crystal; space group; case; functional; surface energy [J/m2]
Cs2Ba7Sb; P-4m2; (100) surface; ML-r2SCAN; 0.23
(001) KSc6GaRh2O14 surface; P4mm, no. 99; -; ML-r2SCAN; 0.59